Please note that all values here are machine-learned estimates of the indicated method's results, not actual calculations or measurements. Some random noise has been added.

If ML-HSE06 is used for one S atom in an interstitial position adjacent to the S interstitial in Ge, the resulting pairing energy (isolated neutral defects minus neutral pair, positive if bound) is 1.0 eV.
Within ML-r2SCAN, the impurity-modified work of separation for an overlayer of Ru(0001) on PdCoO2(01-12) (delafossite structure) with S at 13.1 atoms per nm² at the buried interface (remark: not checked against measurements) comes to 0.4 J/m².
In the ML-r2SCAN description of interstitial Ti at the interface that SiGe(110) forms with Pt2Si (remark: an idealized interface), the best-site segregation energy (interface minus semiconductor interior) is -2.1 eV.
Next is one In atom in place of a host Si atom at the boundary between Si(001) and a film of TaRh3 (relaxed from COD 1537859) (remark: an idealized interface), where ML-r2SCAN puts the segregation energy per atom (most stable interface position minus a position inside the semiconductor) at about -1.3 eV.
For a system consisting of the first-neighbour pair formed by a single Sn atom replacing Zn and Sb substituting for Se in zinc-blende ZnSe, the ML-HSE06 neutral-pair binding energy (positive when the pair is more stable than its separate neutral parts) is 2.9 eV.
For F at an interstitial site at the ZrSi2/Si(110) interface (remark: an idealized interface), the segregation energy (minimum dopant energy over interface sites minus its energy within the semiconductor) at the ML-r2SCAN level of theory is -1.71 eV.
At the ML-r2SCAN level, the energy of segregation (dopant at the optimal interface site minus dopant in the semiconductor) for a single O interstitial at the interface between LaIr2 (relaxed from COD 2310884) and SiGe(001) (remark: an idealized interface) is -2.44 eV.
For an extra Cr atom between lattice sites adjacent to a single W atom replacing Zr in Hf0.5Zr0.5O2 in hafnia's polar orthorhombic form, with Hf and Zr in alternate (001) planes, ML-HSE06 gives the binding energy (drop in energy from two distant neutral defects to one neutral pair) as about 4.40 eV.
ML-r2SCAN | the Sn(100)/rhombohedral MoB2-type MoB2(10-14) boundary decorated with an amount of F equivalent to 0.80 ML (remark: not checked against measurements) | work of adhesion (energy per area to part the interface into relaxed surfaces, leaving the impurity where the energy is lower) | 0.3 J/m2
The value we adopt for the ML-HSE06 binding energy of one As atom in place of a host Ti atom and Li at a site normally held by Ti on neighbouring sites in TiO2 (I41/amd) (remark: all defects neutral) is 4.04 eV.
The work of adhesion (energy per area to part the interface into relaxed surfaces, leaving the impurity where the energy is lower) that ML-r2SCAN+rVV10 assigns to the Ca(111)/B-ended W2B(001) (CuAl2 structure) interface after the addition of H at a dose of 6.5e14 cm^-2 (remark: this method has passed no lab check, and failed one on pairs that react) is about 1.8 J/m².
